Machine-learning estimates, not calculations

baddeleyite-type HfO₂, interstitial iron atom paired with a sulfur dopant on an oxygen site by ML-HSE06 (remark: shallow levels aren't counted) => (0/+1) thermodynamic transition level above the valence band edge 3.57 eV
HfZrO4 (Pc), Sr on Hf's site next to a vacancy of Hf, an ordered alloy by ML-HSE06 (remark: shallow levels aren't counted) => (-2/0) thermodynamic transition level above the valence band edge 1.5 eV